1. NbB on ZnO(0001): ML-r²SCAN with HSE06 band edges (remark: this method failed a lab check) electron barrier -0.5 eV
2. BaSi6 on Si(001), with segregated Se: ML-r²SCAN with HSE06 band edges (remark: this method failed a lab check) electron barrier 0.5 eV